Surrogate-model predictions:

GeO<sub>3</sub>P<sub>4</sub>Y<sub>8</sub> (#166) by ML-r²SCAN -> ε<sub>2</sub>^inter(1.5 eV) 6.2
GeMnNiRh (#119) by ML-r²SCAN -> ε<sub>2</sub>^inter(1.5 eV) 16.9